Cs2AuPS4 (010) (space group Pbcm) by ML-DFT-r2SCAN → valence band maximum below the vacuum level 4.3 eV
Fd-3m Pd13Te3(100) on C2/c Al2Ge2O7(11-1) by ML-r2SCAN+rVV10 with HSE06 band edges (remark: this method failed a lab check) → barrier height ΦBn 1.7 eV
amorphous Nb0.71Hf0.17Ga0.12O2.295 by ML-DFT-r2SCAN (remark: a learned potential made the glass) → total dielectric constant (electronic + ionic) 20
interface between a-Ta0.9Dy0.1O2.4 and WS2 monolayer by ML-r2SCAN with hybrid band edges (remark: a learned potential made the glass; this method failed a lab check; 4f levels left out) → conduction band offset of Ta0.9Dy0.1O2.4 with respect to WS2 0.8 eV
Li5ZnCd3SbTe5 (space group P-1) by ML-r2SCAN+rVV10 → bulk modulus B 33 GPa
PtSe2 monolayer in contact with Ru(0001) by ML-r2SCAN+rVV10 → work of separation without relaxation 1.9 J/m²
Ca6Rh2Ag (space group Immm), neutral Ca vacancy, Ca-rich by ML-DFT-r2SCAN → ΔEf 1.5 eV
amorphous Al0.34Hf0.27Nb0.22Si0.17O1.94 by ML-r2SCAN with HSE06's shift (remark: a learned potential made the glass; this method failed a lab check) → estimated band gap energy by the Tauc method 4.5 eV
Cs8Ga5H15 (space group Fd-3) by ML-DFT-r2SCAN → electron effective mass 1.9 m₀
SnTc2Br6 (space group P2), neutral missing Tc atom (VTc), in the technetium-rich limit by ML-DFT-r2SCAN → ΔEf 0.7 eV
AlB2-type YSi2(11-20) contact to orthorhombic SrBi2Ta2O9(100) by ML-r2SCAN+rVV10 with HSE06 band edges (remark: this method failed a lab check) → barrier height ΦBn 0.6 eV
HfSiO4 (space group I41/amd), W on Hf's site by ML-r2SCAN with HSE06 band edges (remark: further charges may be stable) → charge-state transition level (0/1−) referenced to the VBM 5.5 eV